Neural-network predictions for possibly hypothetical materials (not simulated directly)

When C<sub>4</sub>H<sub>8</sub>Cl<sub>3</sub>GaO (P2<sub>1</sub>/m, monoclinic) is calculated with ML-r2SCAN+rVV10, the shear modulus is 5.0 GPa. When Rh<sub>6</sub>Ag<sub>3</sub>In<sub>2</sub>K<sub>4</sub>F<sub>55</sub> (P-1, triclinic) is calculated with ML-r2SCAN meta-GGA, the shear modulus is 7.9 GPa. We ran ML-r2SCAN meta-GGA on CsNa6SrSnH3S10 (P-1) and found that its shear modulus is 10.6 GPa. When Nb<sub>6</sub>Ti<sub>7</sub>N<sub>6</sub> (C2/m, monoclinic) is calculated with ML-r2SCAN meta-GGA, the shear modulus is 105 GPa. We ran ML-r2SCAN meta-GGA on Zr2SN (C2/c) and found that its shear modulus is 90 GPa. When Sn<sub>8</sub>PdCa<sub>4</sub> (Pmm2, orthorhombic) is calculated with ML-r2SCAN meta-GGA, the shear modulus is 22.6 GPa. We ran ML-r2SCAN+U on CoSc2TiO6 (R3) and found that its shear modulus is 77 GPa. When ordered Na<sub>0.4</sub>Li<sub>0.6</sub>FeO<sub>2</sub> (Pmmn, orthorhombic) is calculated with ML-r2SCAN+U, the shear modulus is 75 GPa. When Cs<sub>3</sub>NpO<sub>4</sub>(OH)<sub>2</sub>·3H<sub>2</sub>O (C2/c, monoclinic) is calculated with ML-r2SCAN meta-GGA, the shear modulus is 9.6 GPa. We ran ML-r2SCAN meta-GGA on V<sub>4</sub>SrO<sub>11</sub> (C2/m, monoclinic) and found that its shear modulus is 24.2 GPa. When NbGaPbO<sub>5</sub> (C2/c, monoclinic) is calculated with ML-r2SCAN meta-GGA, the shear modulus is 50 GPa. When V<sub>4</sub>Hf<sub>2</sub>Ge<sub>6</sub>P<sub>3</sub>N<sub>5</sub> (Pmm2, orthorhombic) is calculated with ML-r2SCAN meta-GGA, the shear modulus is 91 GPa. When ordered GaTe<sub>0.75</sub>S<sub>0.25</sub>As (I-43m, cubic) is calculated with ML-r2SCAN+rVV10, the shear modulus is 25.4 GPa. We ran ML-r2SCAN meta-GGA on AlAcO<sub>3</sub> (Cmcm, orthorhombic) and found that its shear modulus is 53 GPa. We ran ML-r2SCAN meta-GGA on PtV<sub>2</sub>Nb<sub>2</sub>Sc<sub>4</sub>C<sub>7</sub> (Immm, orthorhombic) and found that its shear modulus is 135 GPa. When Tl<sub>2</sub>Ru<sub>3</sub>Si (P4/mmm, tetragonal) is calculated with ML-r2SCAN meta-GGA, the shear modulus is 57 GPa. We ran ML-r2SCAN meta-GGA on CoIn<sub>5</sub>As<sub>4</sub> (I-4, tetragonal) and found that its shear modulus is 27.1 GPa. We ran ML-r2SCAN+rVV10 on CuGe<sub>2</sub>AsRb (I4/m, tetragonal) and found that its shear modulus is 23.6 GPa. We ran ML-r2SCAN meta-GGA on ThGaLaCdO<sub>6</sub> (P2<sub>1</sub>, monoclinic) and found that its shear modulus is 64 GPa. When BaCa3Pd8 (R3m) is calculated with ML-r2SCAN meta-GGA, the shear modulus is 34.3 GPa. When Bi<sub>2</sub>SnPbCs<sub>2</sub> (Pnma, orthorhombic) is calculated with ML-r2SCAN meta-GGA, the shear modulus is 4.27 GPa. We ran ML-r2SCAN meta-GGA on Ru2GaSb (Fm-3m) and found that its shear modulus is 75 GPa. When Pd<sub>7</sub>Sn<sub>3</sub>Ag<sub>2</sub>La<sub>5</sub> (P-1, triclinic) is calculated with ML-r2SCAN meta-GGA, the shear modulus is 25.0 GPa. When ordered BeS<sub>0.75</sub>Se<sub>0.25</sub> (P-43m, cubic) is calculated with ML-r2SCAN+rVV10, the shear modulus is 66 GPa.